* Rh3RuFe3Sr4Si4 (space group P4/mmm): ML-DFT-r2SCAN modulus of rigidity (G) 37.9 GPa